Crystal	Functional	Remark	Result
amorphous LaTbO3 on monolayer WSe2	ML-r2SCAN with hybrid band edges	a learned potential made the glass; this method failed a lab check; 4f levels left out	conduction-band offset ΔEc (LaTbO3 relative to WSe2) 2.9 eV
amorphous Al0.9Nb0.1O1.6/Ge insulator-semiconductor interface	ML-r2SCAN with hybrid band edges	a learned potential made the glass; this method failed a lab check	conduction-band offset ΔEc (Al0.9Nb0.1O1.6 relative to Ge) 2.4 eV
amorphous B0.6Nb0.4O1.9/monolayer WS2 insulator-semiconductor interface	ML-r2SCAN with hybrid band edges	a learned potential made the glass; this method failed a lab check	conduction-band offset ΔEc (B0.6Nb0.4O1.9 relative to WS2) 0.5 eV
amorphous Sc2O3/InAlAs2 insulator-semiconductor interface	ML-r2SCAN with hybrid band edges	a learned potential made the glass; this method failed a lab check	conduction-band offset ΔEc (Sc2O3 relative to InAlAs2) 1.8 eV